Estimates, from a fitted model

# ML-estimated band gap [eV]; ML-estimated electronic permittivity; ML-estimated highest zone-centre phonon frequency [cm-1]; ML-estimated bulk modulus [GPa]
Ti2CoPb2S7 = 0.76, 11.0, 418, 46.3
lithium sodium tantalum oxide Li0.2Na0.8TaO3 = 4.07, 4.35, 946, 157
Li0.4Na0.6SbS2 = 1.58, 7.7, 356, 27.3
AsBa2O6Sc = 4.29, 4.09, 769, 155
cesium lithium dysprosium sulfide CsLi2DyS3 = 3.45, 4.28, 402, 34.9
K2NO5Y = 4.24, 2.62, 1308, 44.2
AsBa0.45Ca2.55Sb = 1.50, 7.6, 221, 36.1
Ga2K3O13Si4 = 6.43, 2.47, 1083, 63
GaRb0.1Tl0.9Se2 = 1.76, 7.5, 288, 26.9
Ag2Ga2GeSe6 = 1.96, 7.2, 297, 40.2
lead tin sulfide Pb0.9Sn0.1S = 0.51, 17.8, 115, 50
LiHoSe2 = 2.77, 5.8, 242, 44.3
HoNO3 = 3.63, 3.33, 1260, 81
CsCeCdTe3 (Cmcm) = 1.92, 5.3, 176, 17.0
strontium ytterbium silver sulfide SrYbAgS3 = 2.14, 5.9, 286, 59
Sr2TiO3F1.9Cl0.1 = 3.43, 3.34, 851, 87
cubic Ba2CoO6Sb (Fm-3m) = 1.65, 4.66, 711, 135
aluminum lutetium oxide Al1.98Lu0.02O3 = 8.75, 3.03, 810, 245
CaMgSiS4 = 3.95, 4.54, 544, 50
S0.99Mo0.01O3 = 4.77, 2.49, 1503, 11.4
B4Bi3CeO12 = 2.90, 3.84, 1319, 81
AgNa2PS4 = 2.96, 4.48, 564, 32.9
TbGaO3 = 5.03, 3.93, 681, 188
Sr7.2063Ba0.8007Ge2.043Bi7.949Se24 = 0.75, 11.4, 219, 38.9